These calculated values have been blurred a little, so none is exact

[approximate hybrid DFT (HSE06)] monoclinic ordered Hf0.5Zr0.5O2 (Pc, monoclinic), nitrogen substituting for oxygen paired with lanthanum substituting for zirconium, an ordered alloy (remark: La_Zr–N_O(+4) has rearranged away from the named sites; La_Zr–N_O(+4) may not be converged): (2+/4+) transition level above the valence band = 0.47 eV
[approximate hybrid DFT (HSE06)] wurtzite AlN, titanium substituting for aluminum paired with beryllium substituting for aluminum: (2−/−) double acceptor level above the valence band = 5.49 eV
[approximate hybrid DFT (HSE06)] monoclinic HfO2 (P21/c), C on O's site next to C on O's site (remark: a level of C_O–C_O may be missing): acceptor ionization energy (−/0) = 4.18 eV
[approximate hybrid DFT (HSE06)] diamond cubic Si, interstitial sodium atom paired with zinc at a substitutional site: acceptor ionization energy (−/0) = 0.22 eV
[approximate hybrid DFT (HSE06)] tetragonal ZrSiO4 (I4_1/amd, tetragonal), interstitial hydrogen atom paired with a zirconium vacancy (remark: the host may rearrange around v_Zr–H_i(+2); a lower state of v_Zr–H_i(+2) may be missing; the host may rearrange around v_Zr–H_i(+1)): (+/2+) double donor level above the valence band = 1.05 eV
[approximate hybrid DFT (HSE06)] monoclinic ZrO2, oxygen vacancy paired with nitrogen substituting for oxygen: acceptor ionization energy (−/0) = 4.41 eV
[approximate hybrid DFT (HSE06)] zincblende GaAs, copper substituting for gallium paired with carbon substituting for arsenic: (3−/2−) triple acceptor level above the valence band = 1.24 eV
[approximate hybrid DFT (HSE06)] beta-Ga2O3 (C2/m, monoclinic), sulfur substituting for oxygen (remark: S_O(+4) may not be converged; the host may rearrange around S_O(+4)): (2+/4+) transition level above the valence band = 1.21 eV
[approximate hybrid DFT (HSE06)] α-quartz GeO2, interstitial hydrogen atom paired with aluminum substituting for germanium: (0/+) donor level above the valence band = 0.49 eV
[approximate hybrid DFT (HSE06)] wurtzite GaN (P63mc), Ca on Ga's site: (0/+) donor level above the valence band = -0.15 eV
[approximate hybrid DFT (HSE06)] 2H-WSe2 (P6_3/mmc, hexagonal), rhenium substituting for tungsten (remark: the donor level of Re_W is probably too deep): acceptor ionization energy (−/0) = 1.71 eV
[approximate hybrid DFT (HSE06)] zincblende Si0.5Ge0.5, interstitial hydrogen atom paired with a germanium vacancy, an ordered alloy (remark: v_Ge–H_i(0) can rearrange into a lower defect; v_Ge–H_i(-1) can rearrange into a lower defect): acceptor ionization energy (−/0) = 0.07 eV
[approximate hybrid DFT (HSE06)] quartz (SiO2) (P3_221, trigonal), interstitial copper atom paired with boron substituting for silicon (remark: the host may rearrange around B_Si–Cu_i(-2)): (2−/0) transition level above the valence band = 6.44 eV
[approximate hybrid DFT (HSE06)] 4H-SiC (P6_3mc, hexagonal), magnesium substituting for silicon paired with beryllium substituting for silicon (remark: Be_Si–Mg_Si(-4) may not be converged): (4−/3−) transition level above the valence band = 2.5 eV
[approximate hybrid DFT (HSE06)] bixbyite In2O3 (Ia-3), Mg on In's site next to Mo on In's site (remark: at or just beyond a band edge in HSE06): (0/+) donor level above the valence band = 3.04 eV
[approximate hybrid DFT (HSE06)] cubic Sc2O3, oxygen vacancy paired with zirconium substituting for scandium: (2+/3+) triple donor level above the valence band = 3.03 eV
[approximate hybrid DFT (HSE06)] 2H-WS2 (P6_3/mmc, hexagonal), tungsten vacancy paired with chlorine substituting for sulfur: (2−/−) double acceptor level above the valence band = 1.04 eV
[approximate hybrid DFT (HSE06)] MgO (Fm-3m), Sc on Mg's site next to Ti on Mg's site: (+/2+) double donor level above the valence band = 4.19 eV
[approximate hybrid DFT (HSE06)] rhombohedral LaAlO3 (R-3c), Mg on Al's site next to a vacancy of La (remark: the host may rearrange around Mg_Al–v_La(+1); a lower state of Mg_Al–v_La(+1) may be missing; the host may rearrange around Mg_Al–v_La(0)): (0/+) donor level above the valence band = 1.26 eV
[approximate hybrid DFT (HSE06)] α-Al2O3 (R-3c), Cl on O's site next to Mg on Al's site (remark: Cl_O–Mg_Al(-2) has rearranged away from the named sites; the host may rearrange around Cl_O–Mg_Al(-2); at or just beyond a band edge in HSE06): (2−/0) transition level above the valence band = 8.24 eV